Machine-learning estimates, not calculations

Formula; Method; Remark; Interfacial work of separation [J/m^2]
HoRh(111) (Pm-3m)/W(111) (Pm-3n) interface; estimated r2SCAN+rVV10; -; 4.8
MnO2(100) (P42/mnm)/SrCaSi(100) (Pnma) interface; estimated r2SCAN+rVV10; -; 2.2
Cu2HgSiTe4(001) (I-42m)/NaCl(100) (Fm-3m) interface; estimated r2SCAN+rVV10; -; 0.2
ScAlCO(01-12) (R-3m)/AlGaN2(010) (Pmc21) [wurtzite (10-10)] interface; estimated r2SCAN+rVV10; -; 1.6
Co2MnSn(110) (Fm-3m)/Ni3Si(110) (Pm-3m) interface; estimated r2SCAN+rVV10; -; 4.2
Ta5Si3(110) (I4/mcm)/Pd2Si(11-21) (P-62m) interface; estimated r2SCAN+rVV10; -; 3.9
Ac(110) (Fm-3m)/KNO3(11-20) (R3m) interface; estimated r2SCAN+rVV10; this method failed a lab check: work of separation; 1.1
Bi(0001) on a N-terminated δ-MoN-structured MoN(11−20) substrate; estimated r2SCAN+rVV10; this method has passed no lab check, and failed one on pairs that react; 0.5
I-42d MgSiAs2(101) on Pbca PdSe2(001); estimated r2SCAN+rVV10; -; 0.6
Pd7Se2(001) (P21/c)/Nb2GaC(0001) (P63/mmc) interface; estimated r2SCAN+rVV10; -; 4.2
TiRu(111) (Pm-3m)/ZrSe3(001) (P21/m) interface; estimated r2SCAN+rVV10; this method failed a lab check: work of separation; 2.3
HfSe3(10-1) (P21/m)/Ta3N5(001) (Cmcm) interface; estimated r2SCAN+rVV10; -; 1.1
Mn5Ge3(10-10) (P63/mcm)/Ru(0001) (P63/mmc) interface; estimated r2SCAN+rVV10; -; 3.8
Ta2C(01-11) (P-3m1)/Cu2CdSiTe4(110) (I-42m) interface; estimated r2SCAN+rVV10; this method failed a lab check: work of separation; 1.8
Zn(0001) on an orthorhombic perovskite-structured NaTaO3(120) substrate; estimated r2SCAN+rVV10; this method failed a lab check: a work of adhesion's change between two substrates; 0.4
Ta4N5(001) (I4/m)/Zr2Si(001) (I4/mcm) interface; estimated r2SCAN+rVV10; -; 4
Pm-3m BaZrO3(100) on R-3m CuGaO2(01-12); estimated r2SCAN+rVV10; -; 1.6
Cd(0001) (P63/mmc)/Ru(10-11) (P63/mmc) interface; estimated r2SCAN+rVV10; -; 2.9
Pnma Ca2SiO4(100) on F-43m BeS(110); estimated r2SCAN+rVV10; -; 1.6
Ti3B4(001) (Immm)/Ru(10-10) (P63/mmc) interface; estimated r2SCAN+rVV10; -; 4.8
PrB6(111) (Pm-3m)/Ba2Nb5O9(001) (P4/mmm) interface; estimated r2SCAN+rVV10; -; 1.1
Fm-3m Cu(110) on F-43m CdSe(110); estimated r2SCAN+rVV10; this method failed a lab check: work of separation; 1.5
PbSe(100) (Fm-3m)/B4C(010) (Cm) interface; estimated r2SCAN+rVV10; -; 2.1
I4/m Ti5Se4(100) on R32 Ni3Se2(11-20); estimated r2SCAN+rVV10; -; 1.7
Pr2O2Se(01-11) (P-3m1)/PbTiO3(100) (P4mm) interface; estimated r2SCAN+rVV10; -; 1.5
V3Sb(110) (Pm-3n)/Au(110) (Fm-3m) interface; estimated r2SCAN+rVV10; -; 4.5
YSi2(001) (I41/amd)/LaCuO3(01-12) (R-3c) interface; estimated r2SCAN+rVV10; -; 6.2
MgPd(100) (Pm-3m)/SiC(100) (F-43m) interface; estimated r2SCAN+rVV10; this method failed a lab check: work of separation; 4.4
InTe(100) (Fm-3m)/FeNi3(111) (Pm-3m) interface; estimated r2SCAN+rVV10; -; 1.9
Fm-3m Rb2S(110) on P-62m CaP(10-10); estimated r2SCAN+rVV10; -; 1
SrMnO3(100) (Pm-3m)/Cu3TaS4(110) (P-43m) interface; estimated r2SCAN+rVV10; -; 1.1
FeNi3(111) (Pm-3m)/BN(0001) (P63/mmc) interface; estimated r2SCAN+rVV10; this method failed a lab check: work of separation; 1.1